Learned estimates of DFT results for possibly hypothetical materials (not calculations):

With ML-r2SCAN, we obtain for Al3Zn4Cu2Ru24 (C2/m) a reflectivity at 633 nm of 69.4 %.